Machine-learning estimates, not calculations

Crystal  Symmetry  System  Theory  Result
beta-Ga2O3  C2/m  Ca_Ga-Se_O pair  ML-predicted HSE06  complex binding energy, Ca_Ga(0) + Se_O(+4) → Ca_Ga–Se_O(+4) 1.92 eV
wurtzite GaN  -  Ta_Ga-W_Ga complex  estimated HSE06  binding energy associated with Ta_Ga(0) + W_Ga(0) → Ta_Ga–W_Ga(0) 0.76 eV